Within ML-r2SCAN+rVV10, a neutral As vacancy in InBAsP (Pnna) (As-rich) is found to have a formation energy of 2.9 eV.

A neutral Pr monovacancy in Cu4 Hf1 O16 Pr2 W2 (P2$_{1}$) (at the Pr-rich extreme) was studied in ML-r2SCAN, where its formation energy equals 12.1 eV.

Within ML-r2SCAN, a neutral Al monovacancy in Al10 Nb1 (Fd$\bar{3}$m) (at the Al-rich extreme) is found to have a formation energy of 0.7 eV.

Within ML-r2SCAN+rVV10, a neutral As monovacancy in As1 Cd1 In1 S1 (R3m) (at the As-rich extreme) is found to have a formation energy of 2.7 eV.